At the ML-GGA-PBEsol level, the Ho8V5Si4C6(311) surface (space group C2/m) shows a surface energy of 1.8 J/m2.
At the ML-r2SCAN+rVV10 level, the CdSnAsP(110) surface (space group I212121) shows a surface energy of 0.8 J/m2.
At the ML-r2SCAN meta-GGA level, the (102) surface of Ba7PbO8 (space group Pnma) shows a surface energy of 0.5 J/m2.
According to ML-GGA-PBEsol, the BeRe(111) surface (space group P4/nmm) has a surface energy of 2.9 J/m2.